A fitted model's guesses for materials that may not exist

ML-DFT-r2SCAN run on interface between TaIr and zinc sulfide (001) finished: interface energy = 1.25 J/m²
ML-DFT-r2SCAN run on interface between molybdenum monoboride and germanium(110) finished: interface energy = 1.68 J/m²
ML-DFT-r2SCAN run on YGe on BeTe(110) finished: interface energy = -0.55 J/m²
ML-DFT-r2SCAN run on interface between Re₂P and silicon(111), with Er segregation finished: interface energy = 0.45 J/m²
ML-DFT-r2SCAN run on interface between rhenium monosilicide and aluminum nitride (0001) finished: interface energy = 2.33 J/m²
ML-DFT-r2SCAN run on interface between diyttrium carbide and boron arsenide (110) finished: interface energy = -1.07 J/m²
ML-DFT-r2SCAN run on interface between erbium monosulfide and gallium antimonide (110) finished: interface energy = 0.41 J/m²
ML-DFT-r2SCAN run on interface between lutetium monosilicide and boron phosphide (110) finished: interface energy = 0.79 J/m²
ML-DFT-r2SCAN run on interface between calcium digermanide and zinc oxide (0001̄) finished: interface energy = -2.36 J/m²
ML-DFT-r2SCAN run on interface between ScNi₂ and O-terminated diamond(111) finished: interface energy = -4.88 J/m²
ML-DFT-r2SCAN run on ScNiGa2 on O-terminated diamond(111) finished: interface energy = -5.38 J/m²
ML-DFT-r2SCAN run on interface between LaIr₅ and zinc telluride (001) finished: interface energy = -0.44 J/m²
ML-DFT-r2SCAN run on interface between Pd₂Ge and zinc selenide (110) finished: interface energy = 1.22 J/m²
ML-DFT-r2SCAN run on interface between pentavanadium trisilicide and AlGaSb₂(001) finished: interface energy = 1.55 J/m²
ML-DFT-r2SCAN run on interface between Lu₃Si₅ and β-Ga₂O₃(100) finished: interface energy = -4.02 J/m²
ML-DFT-r2SCAN run on interface between pentatungsten trisilicide and silicon(100) finished: interface energy = 1.54 J/m²
ML-DFT-r2SCAN run on interface between LaPd₅ and In₂AsP(001) finished: interface energy = -0.33 J/m²
ML-DFT-r2SCAN run on interface between NbIr and c-BN(110) finished: interface energy = 3.76 J/m²
ML-DFT-r2SCAN run on interface between ScCu₂Ga and 4H-SiC(0001) finished: interface energy = 1.22 J/m²
ML-DFT-r2SCAN run on interface between Au₃Cu and AlGaN₂(0001̄) finished: interface energy = 1.71 J/m²
ML-DFT-r2SCAN run on interface between Ta₂Ni and AlGaN₂(0001) finished: interface energy = 0.93 J/m²
ML-DFT-r2SCAN run on interface between rhenium and cadmium telluride (001) finished: interface energy = 1.63 J/m²
ML-DFT-r2SCAN run on interface between rhodium ditelluride and gallium nitride (0001̄) finished: interface energy = 1.56 J/m²
ML-DFT-r2SCAN run on Sm on In2AsP(001) finished: interface energy = -3.60 J/m²
ML-DFT-r2SCAN run on interface between iridium oxide and Ga₂AsSb(110) finished: interface energy = -2.20 J/m²
ML-DFT-r2SCAN run on interface between AuCu and gallium arsenide (110) finished: interface energy = 0.83 J/m²
ML-DFT-r2SCAN run on interface between calcium and AlGaN₂(0001) finished: interface energy = 0.04 J/m²
ML-DFT-r2SCAN run on interface between Au₂Bi and 4H-SiC(0001) finished: interface energy = 1.25 J/m²
ML-DFT-r2SCAN run on interface between hafnium diboride and Cd₂SeTe(110) finished: interface energy = 1.66 J/m²
ML-DFT-r2SCAN run on interface between PdBi₂ and c-BN(001) finished: interface energy = 5.05 J/m²
ML-DFT-r2SCAN run on Cr3Ge on ZnTe(001) finished: interface energy = 1.79 J/m²
ML-DFT-r2SCAN run on interface between ruthenium dioxide and cadmium telluride (001) finished: interface energy = -0.07 J/m²